Estimates from a network trained on simulations for materials that may not exist.

With ML-r²SCAN with HSE06's shift, we obtain for amorphous As30C25S28Se17 (remark: a learned potential made the glass; this method failed a lab check) an estimated Tauc gap of 1.91 eV.

With ML-r2SCAN meta-GGA, we obtain for cubic Au1 Fe1 Zn2 (210) (Fm-3m) a surface energy of 1.24 J/m².

Calculations on the (100) surface of Ca8As5Cl (I-4) (from the bulk band edges) with ML-HSE06 hybrid DFT yield an ionization potential of 3.89 eV.

Calculations on orthorhombic Ag1 Pt7 Sb2 (Pmmm) with ML-r2SCAN meta-GGA yield a resistivity at 300 K of 24.2 μΩ cm.

With ML-r²SCAN+rVV10, we obtain for cubic Cs2TeBr6 (111) on tetragonal CuBSe2 (110) (remark: this method failed a lab check) a work of separation of 0.18 J/m².

With ML-r2SCAN meta-GGA, we obtain for crystalline TaZrN2 on amorphous ZrO2 with 4.5 O/nm² between them (remark: a learned potential made the glass) a unrelaxed work of separation of 5.26 J/m².

With ML-r²SCAN on a learned potential's paths, we obtain for Te migration by the interstitial mechanism in Bi3InTe6 (R3m) (path: the easiest) a migration barrier of 0.39 eV.

With ML-r²SCAN+rVV10, we obtain for amorphous Ga12Se54Zr34 (remark: a learned potential made the glass) a formation energy of -1.12 eV/atom.

Calculations on triclinic Cd4 K1 P2 Sb1 (P-1) with ML-r²SCAN+rVV10 yield a hole mass of 0.44 m_e.

With ML-HSE06 + SOC, we obtain for the Hg0.3125Zn0.6875S0.375Te0.625/InP heterojunction (substrate: InP(001)) (remark: this method failed a lab check) an electron barrier from the first layer into the second of -0.04 eV.

Calculations on the neutral Te vacancy (V_Te) in orthorhombic Cd1 La1 Rb1 Te3 (Cmcm) (Te-rich) with ML-r²SCAN+rVV10 yield a defect formation energy of 2.55 eV.

With ML-r²SCAN+rVV10 with HSE06 band edges, we obtain for cubic HoTe (100) deposited on rhombohedral Ba3W2O9 (01-12) (remark: this method failed a lab check; 4f levels left out) an electron barrier of 0.47 eV.